stack with a mixed oxide of lanthanum (75%) and thallium (25%) between amorphous SiO2 and amorphous HfO2; ML-r2SCAN (remark: a learned potential made the glass; this method failed a lab check; the HfO2 is largely crystalline); shift in threshold voltage: -0.785 V